Crystal, Symmetry, System, Method, Remark, Result
CsRbBi2, P21/c, -, ML-r2SCAN+rVV10, -, estimated band gap 0.5 eV
amorphous Pb0.93In0.07O1.035, -, -, ML-r2SCAN+rVV10, a learned potential made the glass, energy of formation ΔEf -1.3 eV/atom
amorphous Si26Ga9S65, -, -, an ML model of a learned potential, -, ρ 1.9 g/cm3
(100)-oriented tetragonal FeNi3O4 surface, I4/mmm, -, ML-r2SCAN, -, ionization potential 3.4 eV
amorphous SiO2/HfO2 with an oxide layer of 50% Be and 50% Pa, -, -, ML-r2SCAN, a learned potential made the glass; this method failed a lab check; the HfO2 is largely crystalline, gate threshold voltage shift -0.06 V
tetragonal CrV4W4, I4/mmm, -, ML-r2SCAN, -, Drude plasma energy ħΩ_p 5.8 eV
amorphous Si70Te21Ti9 oxide, -, -, ML-r2SCAN, a learned potential made the glass, ε(0) 6.4
(111)-oriented orthorhombic N3TaTh surface, Pnma, -, ML-r2SCAN, -, ionization potential 4.6 eV
rhombohedral InScSe2, R3m, Mn_Sc, ML-HSE06, further charges may be stable, (-/0) defect level above the top of the valence band 0.0 eV
tetragonal lithium hexafluoroplatinate(IV), P4_2/mnm, -, ML-HSE06, -, optical permittivity ε_opt 2.5
(110)-oriented monoclinic GeSi8Sn surface, Cm, -, ML-LDA, -, surface energy per unit area 1.5 J/m²
amorphous Al0.78Si0.22OxNy (N/(N+O) = 0.42), -, -, ML-r2SCAN+rVV10, a learned potential made the glass, ρ 3.1 g/cm3
rhombohedral BZr2, R3m, "Zr and B on each other's sites, charge: 0", ML-r2SCAN, -, defect formation energy E_form of a closely spaced antisite pair 4.5 eV
triclinic Co6Cu6Ge9Nb5Si3, P1, -, ML-r2SCAN, -, estimated band gap 0.0 eV
amorphous In38Sr28Zr25Ga9 oxide, -, -, ML-r2SCAN+rVV10, a learned potential made the glass, Young's modulus of elasticity 90 GPa
tetragonal AuLuO3, P-4m2, -, ML-r2SCAN, -, G 49 GPa
GdTaO4 (010) (P2/c) contacted by V3Ge (100) (Pm-3n), -, -, ML-r2SCAN+rVV10 with HSE06 band edges, this method failed a lab check; 4f levels left out, Schottky barrier Φn 1.0 eV
tetragonal CdCs3I5, I4/mcm, -, ML-HSEsol, -, estimated band gap 3.7 eV
monoclinic GeO3Tl2, Pm, -, ML-r2SCAN, -, "isotope-pure κph at T = 300 K, averaged over directions (BTE, r2SCAN) 0.7 W/m·K"
amorphous Hf0.77Y0.23OxNy (N/(N+O) = 0.5), -, -, ML-r2SCAN, a learned potential made the glass, ε(0) 24
(310)-oriented cubic Co6Ga2Y3 surface, Im-3m, -, ML-r2SCAN, -, work function φ 3.4 eV
tetragonal MgN4V3, I4/mmm, -, ML-PBEsol, -, bulk modulus B 288 GPa
a-SiO2/a-HfO2 interface with Ga–Pr oxide interlayer (cation ratio 50:50), -, -, ML-r2SCAN, a learned potential made the glass; this method failed a lab check; the HfO2 is largely crystalline, gate threshold voltage shift -0.33 V
CuS2–GaN (000-1) interface, -, -, ML-r2SCAN with HSE06 band edges, this method failed a lab check, Schottky barrier Φn 1.4 eV
rhombohedral AgF6Ru, R-3, -, ML-r2SCAN, -, conduction-band effective mass 9 m0
"BaZrO3/KNb0.75Sb0.25O3 heterojunction, strained to Sr0.5Pb0.5Zr0.5Sn0.5O3 (001)", -, -, an ML model of a dielectric-dependent hybrid with spin–orbit coupling, this method failed a lab check, VBO (first layer relative to the second layer) -0.4 eV
SrCu4ThO(PO4)4, P4212, -, ML-r2SCAN, -, bulk modulus B 100 GPa
"a-HfO2 with a crystalline YTiC2 overlayer, with 2 interfacial O atoms per nm²", -, -, ML-r2SCAN, a learned potential made the glass, unrelaxed work of separation 3.8 J/m²
Ca4AuSb3, Fdd2, -, ML-r2SCAN, -, conduction-band effective mass 0.7 m0
tetragonal GaInPt2Ta2, P-4m2, "V_Pt, growth conditions giving the lowest defect formation energy", ML-r2SCAN with HSE06 band edges, further charges may be stable, formation energy for EF in the middle of the band gap 2.8 eV
rhombohedral In2NbNi2Zr3, R-3m, -, ML-r2SCAN, -, electron-phonon resistivity at 300 K 106 μΩ cm
(112)-oriented tetragonal Ni2RuTa surface, P4/mmm, -, ML-r2SCAN, -, surface energy per unit area 2.7 J/m²